Estimated by a model fitted to DFT

* diamond-cubic Ge, Ga_Ge–Zn_Ge: estimated HSE06 association energy for Ga_Ge[-1] + Zn_Ge[-2] + h⁺ -> (Ga_Ge-Zn_Ge)[-2] (positive means attraction) -0.38 eV
* 4H-SiC, As_Si–S_C: estimated HSE06 association energy for As_Si[+1] + S_C[+2] -> (As_Si-S_C)[+3] (positive means attraction) -1.49 eV